Q: What does ML-r2SCAN with HSE06's shift give for 55.2SnO2·22.7In2O3·13.5WO3·8.6ZrO2 glass (remark: a learned potential made the glass; this method failed a lab check)?
A: The estimated optical band gap (Tauc) is 3.09 eV.

Q: What does ML-r2SCAN with HSE06's shift give for 43Ta2O5·44.4HfO2·5.2Nb2O5·7.4ZnO glass (remark: a learned potential made the glass; this method failed a lab check)?
A: The estimated optical band gap (Tauc) is 4.62 eV.

Q: What does ML-r2SCAN with HSE06's shift give for 66B2O3·34Li2O glass (remark: a learned potential made the glass; this method failed a lab check)?
A: The estimated optical band gap (Tauc) is 7.32 eV.

Q: What does ML-r2SCAN with HSE06's shift give for amorphous Ge36In32Se32 (remark: a learned potential made the glass; this method failed a lab check)?
A: The estimated optical band gap (Tauc) is 0.35 eV.

Task: estimate the ML-r2SCAN with HSE06's shift result for 61.5SiO2·18.3B2O3·11.8TiO2·8.3SrO glass (remark: a learned potential made the glass; this method failed a lab check).
Answer: estimated optical band gap (Tauc) 4.85 eV

Task: estimate the ML-r2SCAN with HSE06's shift result for Mg16Te14Se51S19 glass (remark: a learned potential made the glass; this method failed a lab check).
Answer: estimated optical band gap (Tauc) 1.35 eV

Q: What does ML-r2SCAN with HSE06's shift give for 67HfO2·19SiO2·14ZrO2 glass (remark: a learned potential made the glass; this method failed a lab check)?
A: The estimated optical band gap (Tauc) is 5.50 eV.

Q: What does ML-r2SCAN with HSE06's shift give for 37.9Al2O3·48.3HfO2·13.8GeO2 glass (remark: a learned potential made the glass; this method failed a lab check)?
A: The estimated optical band gap (Tauc) is 5.55 eV.

Task: estimate the ML-r2SCAN with HSE06's shift result for amorphous F64Y36 oxide (remark: a learned potential made the glass; this method failed a lab check).
Answer: estimated optical band gap (Tauc) 5.91 eV

Q: What does ML-r2SCAN with HSE06's shift give for amorphous Hf54Zr46 oxynitride with 79% N (remark: a learned potential made the glass; this method failed a lab check)?
A: The estimated optical band gap (Tauc) is 2.74 eV.

Q: What does ML-r2SCAN with HSE06's shift give for Sn23Te46Se31 glass (remark: a learned potential made the glass; this method failed a lab check)?
A: The estimated optical band gap (Tauc) is 0.51 eV.

Task: estimate the ML-r2SCAN with HSE06's shift result for 77La2O3·23ZrO2 glass (remark: a learned potential made the glass; this method failed a lab check).
Answer: estimated optical band gap (Tauc) 4.97 eV

Task: estimate the ML-r2SCAN with HSE06's shift result for amorphous As14Ge9S77 (remark: a learned potential made the glass; this method failed a lab check).
Answer: estimated optical band gap (Tauc) 2.36 eV

Task: estimate the ML-r2SCAN with HSE06's shift result for Si0.67W0.33O1.264N0.711 glass (remark: a learned potential made the glass; this method failed a lab check).
Answer: estimated optical band gap (Tauc) 3.55 eV

Task: estimate the ML-r2SCAN with HSE06's shift result for amorphous As8Se61Si20Sb11 (remark: a learned potential made the glass; this method failed a lab check).
Answer: estimated optical band gap (Tauc) 1.92 eV

Q: What does ML-r2SCAN with HSE06's shift give for 72.6Al2O3·16Sc2O3·11.3HfO2 glass (remark: a learned potential made the glass; this method failed a lab check)?
A: The estimated optical band gap (Tauc) is 5.95 eV.